Within ML-r²SCAN+rVV10, Im-3m Cr(100) on Pm-3m NdHg(110), fit 2 is found to have a work function of the film minus that of the substrate of 0.39 eV.
Within ML-r²SCAN+rVV10, cubic Pd<sub>13</sub>Te<sub>3</sub> (111) deposited on hexagonal Hf (0001) is found to have a work function of the film minus that of the substrate of 0.10 eV.
Within ML-r²SCAN+rVV10, bcc Na (111) deposited on α2-Ti<sub>3</sub>Al (0001) is found to have a work function of the film minus that of the substrate of -1.75 eV.
Within ML-r²SCAN+rVV10, α-Pa (112) deposited on orthorhombic NiSi (001), coincidence cell 4 is found to have a work function of the film minus that of the substrate of -1.03 eV.
Within ML-r²SCAN+rVV10, monoclinic TiO (001) deposited on tetragonal V<sub>8</sub>N (210) is found to have a work function of the film minus that of the substrate of -1.21 eV.
orthorhombic Fe<sub>3</sub>Al<sub>2</sub>Si<sub>4</sub> (010) deposited on tetragonal TiAl<sub>3</sub> (112) was studied in ML-r²SCAN+rVV10, where its work function of the film minus that of the substrate equals 0.00 eV.
Within ML-r²SCAN+rVV10, P6/mmm TaB2(10-11) on Pnma NiSi(001), fit 3 is found to have a work function of the film minus that of the substrate of -0.12 eV.
α-Pt<sub>2</sub>Si (100) deposited on fcc Al (100), coincidence cell 4 was studied in ML-r²SCAN+rVV10, where its work function of the film minus that of the substrate equals 1.03 eV.
P-3m1 Ni2In3(01-11) on Pm-3m SrHg(100) was studied in ML-r²SCAN+rVV10, where its work function of the film minus that of the substrate equals 0.67 eV.
Fddd TiGe2(111) on Pmmn RuB2(001), fit 4 was studied in ML-r²SCAN+rVV10, where its work function of the film minus that of the substrate equals 0.94 eV.
hcp Os (0001) deposited on B20 PdGa (111) was studied in ML-r²SCAN+rVV10, where its work function of the film minus that of the substrate equals 0.81 eV.
rhombohedral PdCoO<sub>2</sub> (01-12) deposited on hexagonal Mg (0001) was studied in ML-r²SCAN+rVV10, where its work function of the film minus that of the substrate equals 1.21 eV.
monoclinic NbAs<sub>2</sub> (20-1) deposited on cubic VH<sub>2</sub> (110) was studied in ML-r²SCAN+rVV10, where its work function of the film minus that of the substrate equals 1.34 eV.
Within ML-r²SCAN+rVV10, bcc Mo (110) deposited on hexagonal NdGa<sub>2</sub> (10-11) is found to have a work function of the film minus that of the substrate of 0.72 eV.
Within ML-r²SCAN+rVV10, Fm-3m Al(110) on Cmcm ZrSi2(021) is found to have a work function of the film minus that of the substrate of -0.71 eV.
P4/mbm Hf3Ge2(100) on Immm V3B4(112) was studied in ML-r²SCAN+rVV10, where its work function of the film minus that of the substrate equals -1.36 eV.
Fd-3m MgCu2(100) on P-3m1 Sb2Te(0001) was studied in ML-r²SCAN+rVV10, where its work function of the film minus that of the substrate equals -0.17 eV.
Within ML-r²SCAN+rVV10, P-6m2 NbN(10-10) on Pm-3m LuMg(110) is found to have a work function of the film minus that of the substrate of 1.74 eV.
Fm-3m Co(111) on Cmcm ZrSi(111) was studied in ML-r²SCAN+rVV10, where its work function of the film minus that of the substrate equals 0.88 eV.
P63/mmc Pr(0001) on Im-3m Mo(111) was studied in ML-r²SCAN+rVV10, where its work function of the film minus that of the substrate equals -0.67 eV.
Within ML-r²SCAN+rVV10, fcc Al (111) deposited on TiSi<sub>2</sub> (111) (Fddd) is found to have a work function of the film minus that of the substrate of -0.45 eV.
Im-3m W(110) on Pnma IrGe(001), fit 2 was studied in ML-r²SCAN+rVV10, where its work function of the film minus that of the substrate equals 0.35 eV.
Within ML-r²SCAN+rVV10, P4/mbm V3B2(100) on Im-3m W(110) is found to have a work function of the film minus that of the substrate of -1.08 eV.
tetragonal NbP (001) deposited on bcc W (110) was studied in ML-r²SCAN+rVV10, where its work function of the film minus that of the substrate equals -0.75 eV.